Surrogate-model predictions

Compound & Functional & Remark & Work of separation [J/m²] \\
\hline
film of niobium diantimonide (001) on bismuth ruthenate (110) & ML-predicted r²SCAN+rVV10 & - & 3.17 \\
film of iron rhodium (100) on silicon diselenide (110) & ML-predicted r²SCAN+rVV10 & this method failed a lab check: work of separation & 1.79 \\
Im-3m Li(110) on P6222 TaGe2(10-10) & ML-predicted r²SCAN+rVV10 & - & 2.17 \\
film of PdHg(110) on NdCuS$_2$(001) & ML-predicted r²SCAN+rVV10 & this method failed a lab check: work of separation & 0.98 \\